crystal; space group; functional; predicted min. direct gap [eV]
N14H14Br2O2Bi; P-1; ML-HSE06; 3.43
Y₂SnSe₄; Cmcm, No. 63; ML-r²SCAN; 1.59
ReFBr4; I4/m; ML-HSE06; 1.23
Hg₂SnS₄; P4₁22, No. 91; ML-HSE06; 1.18
Cs₂Na₂Se₂Br₉Cl₃; P312, No. 149; ML-r²SCAN+rVV10; 2.52
LiScSe₂; R3̄m, No. 166; ML-r²SCAN+rVV10; 2.48
NbNiSb; F4̄3m, No. 216; ML-HSE06; 0.93
Sr₆MnN₅; P6₃/mcm, No. 193; ML-r²SCAN; 0.98
Ba(AsF6)2; P-4m2; ML-HSE06+D3; 8.20
Hf2GeSe5; P3m1; ML-HSE06; 1.40
P₂₀Te₃; Pc, No. 7; ML-HSE06; 1.61
FrCuZrSe₃; Cmcm, No. 63; ML-r²SCAN; 0.48